Surrogate-model predictions for known or invented materials (not simulated directly):

Crystal; Symmetry; Case; Functional; Remark; Result
Cs2Rb2PtO4; #12; -; ML-r²SCAN; -; effective mass of holes 13.2 m_e
Gd(SH)S; #11; -; ML-r2SCAN+rVV10; -; average lattice thermal conductivity κL at 300 K without isotope scattering (Boltzmann transport equation, r2SCAN) 3.3 W/m-K
(100)-oriented C4HBr2NO2 surface; #14; -; ML-r2SCAN+rVV10; -; γ_surf 0.16 J/m2
Pm-3m CoAl(111) on Pnma Ca2Sn(100); -; -; ML-r2SCAN+rVV10 with HSE06 band edges; this method failed a lab check; n-type Schottky barrier height 0.19 eV
PtSe2; #164; Bi-for-Se substitution; ML-r2SCAN+rVV10 with HSE06 band edges; further charges may be stable; ε(+1/0) − Ev 0.04 eV
Li; #225; Zr in dilute solid solution; ML-r²SCAN; -; solution enthalpy referenced to the pure solute element 1.15 eV
TaFePdSn; #216; -; ML-r²SCAN; -; plasma energy 2.87 eV
Cs2GeO3; #2; 300 K; ML-r2SCAN+rVV10; -; isotopically pure lattice thermal conductivity 0.83 W/m-K
amorphous S52Ga22Te15As11; -; -; an ML model of a learned potential; -; mass per unit volume 3.71 g cm⁻³
Be7Zn2CoTe10; I-4m2; temperature: 300; ML-r²SCAN; -; average lattice thermal conductivity κL at 300 K without isotope scattering (Boltzmann transport equation, r2SCAN) 24.7 W/m-K
La5Ru2Te2; #64; -; ML-r2SCAN+rVV10; -; K0 55 GPa
Zr6RhSe2; #189; -; ML-r²SCAN; -; plasma energy 3.36 eV
Ni(001) in contact with SrO(110); -; -; ML-r2SCAN+rVV10 with HSE06 band edges; -; n-type Schottky barrier height 1.73 eV
Mn6W2O9; P-31m; -; ML-HSE06, on the structure from r2SCANh; -; optical dielectric constant ε∞ calculated with HSE06 5.64
C2H3KS3; #14; -; ML-r2SCAN+rVV10; -; effective mass of holes 5.5 m_e
(11-3)-oriented Sc4Sb2AsP surface; #10; -; ML-r²SCAN; -; WF 4.37 eV